Machine-learning estimates for known or invented materials (not calculations):

When the (010) surface of BiScO3 (Pna21) (from the bulk band edges) is calculated with ML-HSE06, the ionisation energy is 6.63 eV.
When AgAl3As2S2(114) (P-4m2) (from the bulk band edges) is calculated with ML-r2SCAN+rVV10, the ionisation energy is 5.63 eV.
When the (10-17) surface of SrTi(InO3)2 (R-3) (from the bulk band edges) is calculated with ML-HSE06, the ionisation energy is 7.29 eV.
When the (11-20) surface of Eu(HCO2)3 (R3m) (from the bulk band edges) is calculated with ML-HSE06, the ionisation energy is 7.73 eV.
We ran ML-r2SCAN on a (010)-oriented surface of neodymium copper manganese telluride NdCuMnTe3 (Cmcm) (from the bulk band edges) (remark: 4f levels left out) and found that its ionisation energy is 5.00 eV.
When the (100) surface of CsScSe2 (P21/c) (from the bulk band edges) is calculated with ML-r2SCAN+rVV10, the ionisation energy is 3.88 eV.
We ran ML-HSE06 on a (-111)-oriented surface of TiO2(CO2) (P-1) (from the bulk band edges) and found that its ionisation energy is 9.07 eV.
We ran ML-HSE06 on ordered Mg0.5Zn0.5S(114) (P-4m2) (from the bulk band edges) and found that its ionisation energy is 6.96 eV.
We ran ML-r2SCAN on a (101)-oriented surface of lithium mercury aluminum sulfide LiHg2AlS4 (I-4) (from the bulk band edges) and found that its ionisation energy is 6.42 eV.
When LiSrB3S6(010) (Cc) (from the bulk band edges) is calculated with ML-r2SCAN, the ionisation energy is 6.36 eV.
When tetragonal Lu2Ge2O7(101) (from the bulk band edges) is calculated with ML-r2SCAN, the ionisation energy is 7.66 eV.
When RaIF(001) (P4/nmm) (from the bulk band edges) is calculated with ML-HSE06, the ionisation energy is 7.22 eV.
We ran ML-r2SCAN on Pb2As3S6F(102) (P2_1/m) (from the bulk band edges) and found that its ionisation energy is 5.80 eV.
When the (111) surface of Cs2PtBr6 (Fm-3m) (from the bulk band edges) is calculated with ML-r2SCAN+rVV10, the ionisation energy is 6.34 eV.
When a (001)-oriented surface of sodium uranium oxide Na4UO5 (I4/m) (from the bulk band edges) is calculated with ML-HSE06, the ionisation energy is 5.07 eV.
When a (10-10)-oriented surface of lanthanum cadmium aluminum sulfide La3CdAlS7 (P6_3) (from the bulk band edges) is calculated with ML-r2SCAN+rVV10, the ionisation energy is 5.77 eV.
We ran ML-r2SCAN+U on SnNi(HgO3)2(001) (C2/c) (from the bulk band edges) and found that its ionisation energy is 6.55 eV.
When the (10-1) surface of KLaP2S6 (P21/c) (from the bulk band edges) is calculated with ML-r2SCAN, the ionisation energy is 6.07 eV.
When a (100)-oriented surface of palladium vanadium oxide PdVO4 (I4_1md) (from the bulk band edges) is calculated with ML-r2SCAN+U, the ionisation energy is 6.68 eV.
When a (001)-oriented surface of barium zirconium oxide BaZrO3 (Pbam) (from the bulk band edges) is calculated with ML-r2SCAN, the ionisation energy is 5.67 eV.
We ran ML-HSE06 on Ni2OF2(100) (C2/m) (from the bulk band edges) and found that its ionisation energy is 7.15 eV.
We ran ML-r2SCAN on Ba2Sb2O7(01-1) (P-1) (from the bulk band edges) and found that its ionisation energy is 5.98 eV.
When RhSiTe(001) (P2_1/c) (from the bulk band edges) is calculated with ML-HSE06, the ionisation energy is 5.27 eV.
We ran ML-HSE06 on the (100) surface of Cs2KBiF6 (Fm-3m) (from the bulk band edges) and found that its ionisation energy is 6.07 eV.